Surrogate-model predictions

Q: What does surrogate HSE06 give for the Be_{i}–B_{C} complex in cubic C (Fd-3m)?
A: The association energy (isolated defects minus complex) for neutral pair from neutral constituents is 4.84 eV.

Task: estimate the ML-estimated HSE06 result for the K_{i}–P_{O} complex in m-HfO2.
Answer: association energy (isolated defects minus complex) for P_{O}^1+ + K_{i}^1+ -> (P_{O}–K_{i})^2+ 0.16 eV

Task: estimate the ML-HSE06 result for Al on In's site next to La on In's site in InGaZnO4 (P2/m) (an ordered alloy).
Answer: association energy (isolated defects minus complex) for Al_{In}^0 + La_{In}^1+ -> (Al_{In}–La_{In})^1+ 0.32 eV

Q: What does surrogate HSE06 give for the O_{P}–In_{Ga} complex in GaP?
A: The association energy (isolated defects minus complex) for In_{Ga}^0 + O_{P}^1+ -> (In_{Ga}–O_{P})^1+ is 0.37 eV.